Estimates, from a fitted model

Columns: ML-estimated energy gap [electron-volts]; ML-estimated Debye temperature θ_D [K]; ML-estimated maximum zone-centre phonon frequency [cm-1]; ML-estimated bulk modulus [GPa]; ML-estimated static dielectric constant
TbBi2Se4Cl is 0.9 189 200 46.6 49.1
Er2Si2S7 is 3.1 286 585 54 10.2
Eu2Ge2PdSe6O is 1.6 195 485 42.9 12.5
CuAl0.79Si0.21Se2 is 2.5 273 440 75 8.8
CaPtBr2 is 2.7 150 250 33.5 8.2
Li3Zn(CoO2)5 is 1.7 549 642 160 10.7
Ga0.6Al1.4O3 is 7.2 819 809 219 10.6
KClO2F2 is 6.7 206 917 13.9 5.5
Pb3Ge4H4I4O4 is 2.2 144 1757 22.7 15.3
Ce0.75Gd1.25CrFeO6 is 1.5 458 692 170 23.1
Te4Hg2GaAg is 0.33 152 193 40.3 17.1
Mn0.98Fe0.02SiN2 is 3.5 697 943 185 11.7
NaSnP0.97Al0.03 is 1.0 272 333 33.4 13.5
Lu0.67Nd0.33PO4 is 8.0 470 1089 145 8.9
NaInS1.53Se0.47 is 2.9 272 291 44.7 14.8
Zn3W3Se5S4 is 1.3 244 402 53 11.9
Na3ErSe3O12 (No. 7) is 4.7 325 954 43.1 7.8
NiSe0.05S0.95 is 0.30 386 352 110 16.3
La2ZnPt0.9Ir0.1O6 is 1.6 339 655 167 19.0
Pr0.2Sm0.8InO3 is 4.2 424 636 168 20.0
Nb7O12 is 0.39 570 750 223 27.9
Pb0.7Sn0.3O2 is 1.7 354 685 159 16.9
Sr0.87La0.13TiO3 is 3.3 524 713 165 316
Hg0.5In2.25Ag0.2125Cu0.0375Te4 is 0.64 155 193 28.3 16.6